These calculated values have been blurred a little, so none is exact.

Our approximate r2SCAN estimate of the pairing energy ((Ga(Si)–P(Si))[-2] from Ga(Si)[-1] + P(Si)[-1], positive = bound) for a Ga–P defect pair (Ga(Si)–P(Si)) in quartz (SiO2) (P3_221) (remark: the host may rearrange around Ga_Si–P_Si(-2)) is about -0.2 eV.
For reference, the approximate HSE06 pairing energy ((V(Si)–O(i))[+1] from V(Si)[+1] + O(i)[0], positive = bound) for a vacancy–O defect pair (V(Si)–O(i)) in Si is 1.88 eV.
Note that the approximate HSE06 pairing energy ((Zn(Si)–Na(i))[-1] from Zn(Si)[-2] + Na(i)[+1], positive = bound) for a Zn–Na defect pair (Zn(Si)–Na(i)) in Si is about 1.3 eV.
According to approximate PBE0, the pairing energy ((Be(B)–S(N))[0] from Be(B)[-1] + S(N)[+1], positive = bound) for a Be–S defect pair (Be(B)–S(N)) in c-BN equals 0.5 eV.
For a gallium–oxygen divacancy (V(Ga)–V(O)) in beta-Ga2O3 (remark: v_Ga–v_O can rearrange into a lower defect; v_Ga can rearrange into a lower defect), the pairing energy (Fermi energy at the conduction band edge, positive = bound) at the approximate HSE06 level of theory is about 0.65 eV.
The approximate r2SCAN value of the pairing energy ((F(O)–N(O))[+5] from F(O)[+1] + N(O)[+4], positive = bound) for a F–N defect pair (F(O)–N(O)) in A-La2O3 (remark: the host may rearrange around F_O–N_O(+5); F_O–N_O(+5) may not be converged; N_O(+4) may not be converged) is about -0.73 eV.
